Surrogate-model predictions

Within an ML model of a dielectric-dependent hybrid + spin-orbit coupling, the CaTi0.75Ge0.25O3/YAl0.5Lu0.5O3 heterojunction, strained to YAl0.5Lu0.5O3 (001) (remark: this method failed a lab check) is found to have a CBO (YAl0.5Lu0.5O3 − CaTi0.75Ge0.25O3) of 3.20 eV.
Within an ML model of a dielectric-dependent hybrid + spin-orbit coupling, the β-(Al0.625Ga0.375)2O3/β-Al0.5In0.25Ga1.25O3 heterojunction, strained to β-Al0.5In0.25Ga1.25O3 (001) (remark: this method failed a lab check) is found to have a CBO (β-Al0.5In0.25Ga1.25O3 − β-Al1.25Ga0.75O3) of -0.88 eV.
Within an ML model of a dielectric-dependent hybrid + spin-orbit coupling, the β-(Al0.625Ga0.375)2O3/β-Al0.5In0.25Ga1.25O3 heterojunction, strained to β-AlIn0.25Ga0.75O3 (−201) (remark: this method failed a lab check) is found to have a CBO (β-Al0.5In0.25Ga1.25O3 − β-Al1.25Ga0.75O3) of -0.76 eV.
Within an ML model of a dielectric-dependent hybrid + spin-orbit coupling, the BiLuO3/Ba0.5Sr0.5HfO3 heterojunction, strained to SrHf0.75Ti0.25O3 (001) (remark: this method failed a lab check) is found to have a CBO (Ba0.5Sr0.5HfO3 − BiLuO3) of 1.08 eV.
Within an ML model of a dielectric-dependent hybrid + spin-orbit coupling, the PbZrO3/K0.5Ag0.5NbO3 heterojunction, strained to Sr0.5Ca0.5ZrO3 (001) (remark: this method failed a lab check) is found to have a CBO (K0.5Ag0.5NbO3 − PbZrO3) of -1.15 eV.
the β-Al0.25In0.5Ga1.25O3/β-(Al0.75In0.25)2O3 heterojunction, strained to β-Ga2O3 (−201) was studied in an ML model of a dielectric-dependent hybrid + spin-orbit coupling (remark: this method failed a lab check), where its CBO (β-Al1.5In0.5O3 − β-Al0.25In0.5Ga1.25O3) equals 1.04 eV.
Within an ML model of a dielectric-dependent hybrid + spin-orbit coupling, the PbTiO3/LaSc0.25Lu0.75O3 heterojunction, strained to PbTiO3 (001) (remark: this method failed a lab check) is found to have a CBO (LaSc0.25Lu0.75O3 − PbTiO3) of 3.48 eV.
Within an ML model of a dielectric-dependent hybrid + spin-orbit coupling, PbZrO3/CaSnO3 on SrTiO3(001) (remark: this method failed a lab check) is found to have a CBO (CaSnO3 − PbZrO3) of 0.26 eV.
Within an ML model of a dielectric-dependent hybrid + spin-orbit coupling, the BaHf0.25Ti0.75O3/Sr0.5Ca0.5HfO3 heterojunction, strained to KTa0.75Nb0.25O3 (001) (remark: this method failed a lab check) is found to have a CBO (Sr0.5Ca0.5HfO3 − BaHf0.25Ti0.75O3) of 2.56 eV.
Within an ML model of a dielectric-dependent hybrid + spin-orbit coupling, the PbSnO3/KTaO3 heterojunction, strained to SrSnO3 (001) (remark: this method failed a lab check) is found to have a CBO (KTaO3 − PbSnO3) of 0.08 eV.
the Y0.5Bi0.5ScO3/PbTiO3 heterojunction, strained to PbGeO3 (001) was studied in an ML model of a dielectric-dependent hybrid + spin-orbit coupling (remark: this method failed a lab check), where its CBO (PbTiO3 − Y0.5Bi0.5ScO3) equals -1.71 eV.
Within an ML model of a dielectric-dependent hybrid + spin-orbit coupling, the Ba0.5Pb0.5TiO3/NaTaO3 heterojunction, strained to BiAl0.25Sc0.75O3 (001) (remark: this method failed a lab check) is found to have a CBO (NaTaO3 − Ba0.5Pb0.5TiO3) of 0.57 eV.
the β-Ga2O3/β-Al0.75In0.5Ga0.75O3 heterojunction, strained to β-Al0.75In0.5Ga0.75O3 (010) was studied in an ML model of a dielectric-dependent hybrid + spin-orbit coupling (remark: this method failed a lab check), where its CBO (β-Al0.75In0.5Ga0.75O3 − β-Ga2O3) equals 0.06 eV.
the K0.5Ag0.5Ta0.5Nb0.5O3/Ca0.5Pb0.5SnO3 heterojunction, strained to NdScO3 (001) was studied in an ML model of a dielectric-dependent hybrid + spin-orbit coupling (remark: this method failed a lab check), where its CBO (Ca0.5Pb0.5SnO3 − K0.5Ag0.5Ta0.5Nb0.5O3) equals 0.72 eV.
the AgNbO3/LaAl0.75Sc0.25O3 heterojunction, strained to BiAl0.75Sc0.25O3 (001) was studied in an ML model of a dielectric-dependent hybrid + spin-orbit coupling (remark: this method failed a lab check), where its CBO (LaAl0.75Sc0.25O3 − AgNbO3) equals 2.92 eV.
Within an ML model of a dielectric-dependent hybrid + spin-orbit coupling, AgNbO3/PbZr0.5Ti0.5O3 on GdScO3(001) (remark: this method failed a lab check) is found to have a CBO (PbZr0.5Ti0.5O3 − AgNbO3) of 1.04 eV.
Within an ML model of a dielectric-dependent hybrid + spin-orbit coupling, the LaScO3/La0.5Bi0.5ScO3 heterojunction, strained to LaGaO3 (001) (remark: this method failed a lab check) is found to have a CBO (La0.5Bi0.5ScO3 − LaScO3) of -1.59 eV.
Within an ML model of a dielectric-dependent hybrid + spin-orbit coupling, the KTaO3/K0.5Ag0.5NbO3 heterojunction, strained to K0.5Ag0.5NbO3 (001) (remark: this method failed a lab check) is found to have a CBO (K0.5Ag0.5NbO3 − KTaO3) of -0.60 eV.
Sr0.5Pb0.5Ti0.25Ge0.75O3/SrZr0.5Sn0.5O3 on SrSn0.5Ti0.5O3(001) was studied in an ML model of a dielectric-dependent hybrid + spin-orbit coupling (remark: this method failed a lab check), where its CBO (SrZr0.5Sn0.5O3 − Sr0.5Pb0.5Ti0.25Ge0.75O3) equals 2.46 eV.
the BaHf0.75Ti0.25O3/Sr0.5Pb0.5Hf0.75Sn0.25O3 heterojunction, strained to Ba0.5Pb0.5TiO3 (001) was studied in an ML model of a dielectric-dependent hybrid + spin-orbit coupling (remark: this method failed a lab check), where its CBO (Sr0.5Pb0.5Hf0.75Sn0.25O3 − BaHf0.75Ti0.25O3) equals 0.60 eV.
the PbTiO3/Ca0.5Pb0.5SnO3 heterojunction, strained to CaTiO3 (001) was studied in an ML model of a dielectric-dependent hybrid + spin-orbit coupling (remark: this method failed a lab check), where its CBO (Ca0.5Pb0.5SnO3 − PbTiO3) equals 0.93 eV.
the KNbO3/PbSn0.25Ti0.75O3 heterojunction, strained to La0.5Y0.5Ga0.25Sc0.75O3 (001) was studied in an ML model of a dielectric-dependent hybrid + spin-orbit coupling (remark: this method failed a lab check), where its CBO (PbSn0.25Ti0.75O3 − KNbO3) equals 0.47 eV.
the β-AlIn0.25Ga0.75O3/β-(In0.125Ga0.875)2O3 heterojunction, strained to β-Al1.25Ga0.75O3 (001) was studied in an ML model of a dielectric-dependent hybrid + spin-orbit coupling (remark: this method failed a lab check), where its CBO (β-In0.25Ga1.75O3 − β-AlIn0.25Ga0.75O3) equals -0.76 eV.
Within an ML model of a dielectric-dependent hybrid + spin-orbit coupling, the β-Al0.75In0.25GaO3/β-AlGaO3 heterojunction, strained to β-Al0.75Ga1.25O3 (−201) (remark: this method failed a lab check) is found to have a CBO (β-AlGaO3 − β-Al0.75In0.25GaO3) of 0.37 eV.